{"formula": "SrTl2O6", "sg": "P21212", "xc": "ML-r²SCAN", "formation energy [eV/atom]": -1.00}
{"formula": "a-Ga0.93La0.07O1.5", "xc": "ML-HSE06", "remark": "a learned potential made the glass", "predicted gap with tail states [eV]": 4.23}
{"formula": "Ca0.5Pb0.5HfO3/PbZr0.5Hf0.5O3 on BiGa0.75In0.25O3(001)", "xc": "an ML model of a dielectric-dependent hybrid + spin-orbit coupling", "remark": "this method failed a lab check", "hole barrier from the first layer into the second [eV]": 0.32}
{"formula": "cubic GaSb(100)/cubic Li3Sb(100) interface", "xc": "ML-r2SCAN+rVV10", "remark": "this method failed a lab check", "work of separation [J/m²]": 1.14}
{"formula": "Pd2Cd2MgEu", "sg": "P4/mmm", "xc": "ML-r²SCAN", "formation energy [eV/atom]": -0.54}
{"formula": "YTlNa2F8", "sg": "P213", "xc": "ML-HSE06", "electronic permittivity": 2.27}
{"formula": "Sr8In2Si", "sg": "Immm", "xc": "ML-r²SCAN", "shear modulus [GPa]": 14.2}
{"formula": "SrZr on amorphous Al2O3", "xc": "ML-r²SCAN", "remark": "a learned potential made the glass; this method failed a lab check", "effective work function [eV]": 3.27}
{"formula": "NaAsO4·H2O", "sg": "P-1", "xc": "ML-r²SCAN", "shear modulus [GPa]": 16.9}
{"formula": "ZnMg3Se4", "sg": "P-43m", "case": "Zn on Se's site", "xc": "ML-r2SCAN with HSE06 band edges", "remark": "further charges may be stable", "transition level above valence band (0/-1) [eV]": 3.11}
{"formula": "As2AlO6", "sg": "Pnnm", "xc": "ML-HSE06", "predicted band gap [eV]": 0.54}
{"formula": "amorphous As82Sc18 oxide", "xc": "ML-r²SCAN", "remark": "a learned potential made the glass", "predicted gap with tail states [eV]": 3.42}